Estimates, from a fitted model

Figure 3. Structure of V2S5 (divanadium pentasulfide), whose ML-estimated elastic constant C11 is 110 GPa. The ML-estimated modulus of compression of HoRu4Sb12 is 118 GPa at ambient temperature. The ML-estimated band gap shown by SrScZr4N7 is 1.82 eV. What's the ML-estimated elastic constant C44 of Ag0.97Au0.03? It's 46 GPa.